Estimates, from a fitted model

# ML-estimated thermal conductivity [W/(m K)]; ML-estimated highest Raman-active frequency [cm⁻¹]
sodium tantalum niobium oxide (NaTa$_{0.2}$Nb$_{0.8}$O$_{3}$), 1.88, 887
MnSbO, 7.0, 420
cesium rubidium bromide (CsRbBr$_{2}$), 0.93, 90.3
Mg$_{3}$Si$_{2}$Te$_{6}$, 1.94, 472
barium strontium tin oxide (Ba$_{0.51}$Sr$_{0.49}$SnO$_{3}$), 3.78, 757
lithium yttrium lutetium fluoride (LiY$_{0.71}$Lu$_{0.29}$F$_{4}$), 4.34, 488
Bi3Al5O12 (Ia-3d), 5.3, 911
CaGeN$_{2}$, 13.4, 807
titanium vanadium sulfide (TiVS$_{2}$), 5.4, 398
cadmium beryllium telluride (Cd$_{0.92}$Be$_{0.08}$Te), 2.15, 327
PrIr2P2, 11.0, 438
NaBi$_{0.9}$Sb$_{0.1}$S$_{2}$, 0.82, 266
Zn$_{3}$Cd$_{2}$Ga$_{2}$SiS$_{10}$, 1.83, 493
Sc$_{0.72}$Ho$_{1.28}$Si$_{2}$O$_{7}$, 4.34, 1083
Ca0.37Sr0.63F2, 3.81, 360
zinc beryllium selenide (Zn$_{0.89}$Be$_{0.11}$Se), 5.1, 435